Machine-learning estimates, not calculations

{"compound": "cubic Ta3Al2C(110)/hexagonal Zn(10-10) junction", "method": "estimated r2SCAN+rVV10", "work of separation [J m⁻²]": 3}
{"compound": "trigonal BaMg2As2(0001)/rhombohedral LaCuO2(11-20) junction", "method": "estimated r2SCAN+rVV10", "work of separation [J m⁻²]": 0.9}
{"compound": "monoclinic CuAl(001)/orthorhombic ScAlN2(110) [wurtzite (10-10)] junction", "method": "estimated r2SCAN+rVV10", "remark": "this method failed a lab check: work of separation", "work of separation [J m⁻²]": 1.9}
{"compound": "B-terminated YB2(0001)/Tl(0001) interface", "method": "estimated r2SCAN+rVV10", "remark": "this method has passed no lab check, and failed one on pairs that react", "work of separation [J m⁻²]": 2.1}
{"compound": "cubic Rb2Se(111)/hexagonal BaNiO3(10-10) junction", "method": "estimated r2SCAN+rVV10", "work of separation [J m⁻²]": 0.7}
{"compound": "MgCu2-type HfMo2(100)/tetragonal Mn3Ga(001) junction", "method": "estimated r2SCAN+rVV10", "work of separation [J m⁻²]": 4.1}
{"compound": "tetragonal TiGa3(101)/monoclinic Nb2O5(111) junction", "method": "estimated r2SCAN+rVV10", "remark": "this method failed a lab check: work of separation", "work of separation [J m⁻²]": 1.2}
{"compound": "rhombohedral RbTmO2(0001)/trigonal CaMg2As2(0001) junction", "method": "estimated r2SCAN+rVV10", "work of separation [J m⁻²]": 0.3}
{"compound": "tetragonal PdHg(101)/rhombohedral ZnPtF6(01-12) junction", "method": "estimated r2SCAN+rVV10", "remark": "this method failed a lab check: work of separation", "work of separation [J m⁻²]": 0.8}
{"compound": "cubic Co2MnGa(100)/orthorhombic BiInO3(110) junction", "method": "estimated r2SCAN+rVV10", "remark": "this method failed a lab check: work of separation", "work of separation [J m⁻²]": 1.8}
{"compound": "TaN(10-10) (P-6m2)/B2 PrHg(111) junction", "method": "estimated r2SCAN+rVV10", "work of separation [J m⁻²]": 2}
{"compound": "rhombohedral Y2C(0001)/rhombohedral RbHoO2(0001) junction", "method": "estimated r2SCAN+rVV10", "remark": "this method failed a lab check: work of separation", "work of separation [J m⁻²]": 0.2}
{"compound": "Os(0001) on TaN-ended Ta2N(10−11) (ε-Fe2N structure)", "method": "estimated r2SCAN+rVV10", "remark": "this method has passed no lab check, and failed one on pairs that react", "work of separation [J m⁻²]": 3.8}
{"compound": "trigonal SiO2(10-10)/monoclinic ZrS3(001) junction", "method": "estimated r2SCAN+rVV10", "work of separation [J m⁻²]": 0.5}
{"compound": "rhombohedral RbNdS2(10-14)/trigonal MgBr2(0001) junction", "method": "estimated r2SCAN+rVV10", "work of separation [J m⁻²]": 0.2}
{"compound": "tetragonal Nb3Si2(110)/orthorhombic ScGe(010) junction", "method": "estimated r2SCAN+rVV10", "work of separation [J m⁻²]": 2.7}